Approximate values from a learned model for known or invented materials (not simulated directly)

formula; symmetry; method; result
tetragonal Al2Ga6Co3CuRh4; No. 123; ML-r²SCAN; magnetic moment per atom 0.001 μB per atom
orthorhombic Co3RhN4; No. 59; ML-r²SCAN; stiffness matrix element C66 76.5 GPa
tetragonal Ca4ZnIn3; No. 123; ML-r²SCAN; bulk modulus (K) 38 GPa
Cu2PdSi; Amm2; ML-r²SCAN; longitudinal wave velocity 5.10 km/s